These calculated values have been blurred a little, so none is exact.

Property: Schottky barrier height for electrons; system: an Y2Au/diamond(110) stack (remark: this method failed its lab check); approximate r2SCAN with HSE06 band edges value: about 3.99 eV.
For Al on Mg's site next to N on O's site in MgO (Fm-3m), the binding energy Eb for n-type limit, EF = Ec (isolated defects minus complex) expected from approximate HSE is 0.6 eV.
The approximate HSE06 with spin–orbit coupling change in electron Schottky barrier height for P for Si in plane 1 (site 1, with 2 Pt and 2 Si as neighbours) at a contact of amorphous Pt0.50Si0.50 on Si, sample 2 is about -0.13 eV.
For the 3D migration barrier of migration of the S_{O}–V_{O} pair in rutile GeO2 (net charge 0), approximate HSE yields 3.7 eV.
Within approximate r²SCAN, the ΔG_seg (bulk → GB) for Cd in Al at 500 K comes to about -0.49 eV.
Within the approximate r2SCAN+rVV10 with HSE06 band edges approximation, the conduction band offset Ec(PtSSe) − Ec(WSeTe) for a PtSSe/WSeTe van der Waals heterostructure takes the value about -0.4 eV.
Method: approximate r2SCAN+rVV10; property: W_sep; structure: R3m BaTiO3(11-20) on Fm-3m RbF(100); value: 0.5 J m⁻².
If approximate HSE is used for a B substitutional on C neighboring a Ga substitutional on Si in 4H-SiC (P6_3mc, #186), the resulting binding energy Eb for neutral defects (isolated defects minus complex) is 1.6 eV.
Question: For In2Se3-up on BiI3 (remark: this method failed a lab check: barrier for holes), what is the valence band offset Ev(BiI3) − Ev(In2Se3-up) in approximate r2SCAN+rVV10 with HSE06 band edges? Answer: 0.15 eV.
For a system consisting of the GaAs/Ge(110) interface, the approximate HSE conduction band offset Ec(GaAs) − Ec(Ge) is about 0.11 eV.
For the valence band offset Ev(Mo0.25W0.75Se2) − Ev(WSi2N4) of a WSi2N4/Mo0.25W0.75Se2 van der Waals heterostructure (remark: this method failed a lab check: barrier for holes), approximate r2SCAN+rVV10 with HSE06 band edges yields about 0.31 eV.
